Machine-learning estimates for real and hypothetical materials (not calculations).

Ni5Ga3 on GaSb(001) was studied in ML-r2SCAN with HSE06 band edges (remark: this method failed a lab check), where its n-type SBH equals 0.4 eV. the β-Al0.5In0.25Ga1.25O3–β-AlGaO3 heterointerface, strained to β-Al1.25Ga0.75O3 (010) was studied in an ML model of a dielectric-dependent hybrid + SOC (remark: this method failed a lab check), where its valence-band edge of β-Al0.5In0.25Ga1.25O3 above that of β-AlGaO3 equals 0.2 eV. amorphous Se57Al43 oxynitride with 17% N was studied in ML-DFT (r2SCAN) (remark: a learned potential made the glass), where its predicted band gap including tail states equals 2.7 eV. Within ML-DFT (PBEsol), YFe2AlC (Cmcm) is found to have a room-temperature resistivity of 58 μΩ-cm. Within ML-r2SCAN+rVV10, melt-quenched amorphous Al22.4Y9.3Hf6.9O61.4 (remark: a learned potential made the glass) is found to have a dens. of 5.1 g/cm^3. Within ML-DFT (r2SCAN), paired Al-on-Ga and Ga-on-Al antisites in K2GaAlO4 (P-3m1) (charge: 0) is found to have an energy cost of swapping two nearby atoms of -0.2 eV. CdAsSe2F (C2/m) was studied in ML-r2SCAN+rVV10, where its incompressibility equals 35 GPa. CoPt2 (I4/mmm) was studied in ML-DFT (r2SCAN), where its predicted VBM–CBM gap equals 0.0 eV.